Estimates for ideal, clean interfaces

| Formula | Theory | Ideal work of separation (W_sep) [J/m2] |
|---|---|---|
| Ti₂N(111) [P4₂/mnm] grown on AuSn(101̄0) [P6₃/mmc] | estimated r2SCAN+rVV10 | 2.69 |
| P42/n Hf3Ge(100) on P63/mmc Os(10-10) | estimated r2SCAN+rVV10 | 5.15 |